a CdTe/AlAs₁₋ₓSbₓ (x = 0.875) heterostructure on CdS₀.₅Se₀.₅(110) was studied in ML-HSE06 with spin–orbit coupling (remark: this method failed a lab check), where its electron barrier from the first layer into the second equals 0.45 eV. Within ML-HSE06 with spin–orbit coupling, Zn0.3125Cd0.6875Se/Al0.3125Ga0.6875As on InP(001) (remark: this method failed a lab check) is found to have an electron barrier from the first layer into the second of 0.44 eV. Within ML-HSE06 with spin–orbit coupling, a Si₀.₇₅Ge₀.₁₂₅Sn₀.₁₂₅/GaAs₁₋ₓSbₓ (x = 0.125) heterostructure on Ge(110) (remark: this method failed a lab check) is found to have an electron barrier from the first layer into the second of 0.22 eV. an In₀.₆₂₅Ga₀.₃₇₅As₀.₇₅Sb₀.₂₅/In₀.₄₃₇₅Al₀.₁₈₇₅Ga₀.₃₇₅As₀.₄₃₇₅Sb₀.₅₆₂₅ heterostructure on GaSb(001) was studied in ML-HSE06 with spin–orbit coupling (remark: this method failed a lab check), where its electron barrier from the first layer into the second equals 0.48 eV.